{"formula": "Sr2CoAsO6 (111) surface", "sg": "Fm-3m, no. 225", "case": "from the bulk band edges", "xc": "ML-HSE06", "VBM depth below vacuum [eV]": 5.8}
{"formula": "NaCuTiS3", "sg": "Pnma", "case": "Yb on Na's site, in the growth that favours it most", "xc": "ML-r²SCAN with HSE06 band edges", "remark": "further charges may be stable", "defect formation energy at mid-gap [eV]": 0.2}
{"formula": "Rb3V2Br9", "sg": "P63/mmc, no. 194", "xc": "ML-r²SCAN+U+rVV10", "remark": "without LO-TO splitting", "top zone-centre optical mode [1/cm]": 291}
{"formula": "Sn4As3/InGaAs2(110) Schottky contact", "xc": "ML-r²SCAN with HSE06 band edges", "remark": "this method failed a lab check", "barrier height ΦBn [eV]": 0.0}
{"formula": "Mo2Ni3P", "sg": "R-3m, no. 166", "xc": "ML-r²SCAN", "electron-phonon resistivity at 300 K [uOhm cm]": 45}
{"formula": "orthorhombic lanthanum yttrium oxide (110) on a rhombohedral Ba3W2O9(01-12) substrate", "xc": "ML-r²SCAN+rVV10 with HSE06 band edges", "Ev(film) - Ev(substrate) [eV]": 1.1}
{"formula": "AlIr2P2", "sg": "P3221, no. 154", "xc": "ML-PBEsol", "bulk elastic modulus [GPa]": 194}
{"formula": "Cu4S3 (10-17) surface", "sg": "R-3m, no. 166", "xc": "an ML model of the study of adsorption in HSE06 (starting from r²SCAN's structures)", "H adsorption energy (HSE06) [eV]": -0.3}
{"formula": "CoFe3Ge2 (0001) surface", "sg": "P63/mmc, no. 194", "xc": "ML-RPBE", "ΔE_CO* (RPBE) [eV]": -1.4}
{"formula": "CaLa2O6", "sg": "P-31m, no. 162", "case": "antisite La on the Ca sublattice", "xc": "ML-DD-RSH-CAM", "remark": "further charges may be stable", "ε(0/+1) − Ev [eV]": 4.7}
{"formula": "tetragonal V3B2(201)/cubic silver chloride (100) interface", "xc": "ML-r²SCAN+rVV10 with HSE06 band edges", "remark": "this method failed a lab check", "barrier height ΦBn [eV]": 0.4}
{"formula": "Li3SiS", "sg": "R-3m, no. 166", "case": "neutral vacancy on the S sublattice, S-rich", "xc": "ML-r²SCAN", "defect formation energy [eV]": 5.1}
{"formula": "GeSi17C18", "sg": "Cm, no. 8", "xc": "ML-HSE06+D3", "estimated VBM–CBM gap [eV]": 3.1}
{"formula": "Nd2(CeN2)3 (100) surface", "sg": "C2/m, no. 12", "xc": "ML-r²SCAN+rVV10", "remark": "4f levels left out", "VBM depth below vacuum [eV]": 3.4}
{"formula": "glassy SiLaOxNy (Si:La = 52:48, O:N = 64:36)", "xc": "ML-r²SCAN", "remark": "a learned potential made the glass", "ΔEf [eV/atom]": -2.6}
{"formula": "Zr4Ti3AuN2", "sg": "I4/mcm, no. 140", "xc": "ML-PBEsol", "E_form [eV/atom]": -1.0}
{"formula": "Na3LaBi2S6", "sg": "C2/m, no. 12", "xc": "ML-r²SCAN", "estimated VBM–CBM gap [eV]": 2.6}
{"formula": "Ag2ZrSeS2", "sg": "C2/m, no. 12", "xc": "ML-HSE06", "optical dielectric constant": 7.6}
{"formula": "Co2Ti4O11", "sg": "C2/c, no. 15", "xc": "ML-r²SCAN", "optical dielectric constant": 7.5}
{"formula": "Pd5NiSe (110) surface", "sg": "Im-3m, no. 229", "xc": "an ML model of the study of adsorption in HSE06 (starting from r²SCAN's structures)", "E_ads of CO (HSE06) [eV]": -1.8}
{"formula": "amorphous SiO2/HfO2 with an oxide layer of 50% Mg and 50% V, at 10.9×10¹⁴ cations/cm²", "xc": "ML-r²SCAN", "remark": "a learned potential made the glass; this method failed a lab check; the HfO2 is largely crystalline", "gate threshold voltage shift [V]": -0.20}
{"formula": "Sn(100) on WO3(001) (monoclinic tungsten trioxide structure)", "xc": "ML-r²SCAN+rVV10", "remark": "this method failed a lab check", "ideal work of separation [J/m²]": 0.6}
{"formula": "Ca2Ir5Si3", "sg": "Ibam, no. 72", "xc": "ML-r²SCAN", "plasma frequency [eV]": 2.4}
{"formula": "cubic barium zirconate (100) on a silica(001) (I-42d) substrate", "xc": "ML-r²SCAN+rVV10 with HSE06 band edges", "Ev(film) - Ev(substrate) [eV]": 2.3}